These calculated values have been blurred a little, so none is exact.

Here the metastable E(0/-1) - E_VBM for the complex formed by F at the O position and a vacancy on the Hf sublattice in zircon-type hafnium silicate is given by approximate r2SCAN as about 1.28 eV.
With approximate r2SCAN, the highest transition state energy for dopant hopping for vacancy-assisted diffusion of substitutional B on Ga sites in zinc-blende gallium antimonide (F-43m, -3 charge state) is about 2.72 eV.
Turning to Ga for Si in plane 4 (site 1, with 4 Si as neighbours) at a contact of amorphous Ti0.50Si0.50 on Si, sample 3, the approximate r2SCAN (VASP, relaxed) impurity segregation energy from the bulk amounts to about -1.00 eV.
Question: For Cr_i migration in bixbyite scandium oxide (Ia-3, +3 charge state, unpaired electrons: 3) (remark: r2SCAN's barrier changed by -0.40 eV from the smaller supercell to the larger, so it may not be converged in the cell's size), what is the 3D migration barrier in approximate r2SCAN? Answer: 1.97 eV.
We report the approximate HSE06 3D migration barrier for Ge_i migration in anatase titanium dioxide (I41/amd, +4 charge state) as about 1.13 eV.
If you need the migration barrier height along [0 1 0] for Fe migration by the interstitial mechanism in InGaZnO4 (P2/m, ordered crystalline, charge +2, unpaired electrons: 4), approximate HSE06 gives about 0.6 eV.
For Ce(001) on Ti-ended Ti5Si3(10−11) (Mn5Si3 structure), the work of separation expected from approximate r2SCAN+rVV10 is about 2.82 J/m2.
Applied to P for Si in plane 4 (site 4, with 4 Si as neighbours) at a contact of amorphous Ti0.50Si0.50 on Si, sample 14, approximate HSE06 (VASP, unrelaxed, k points: 2) gives the impurity segregation energy from the bulk as -0.09 eV.
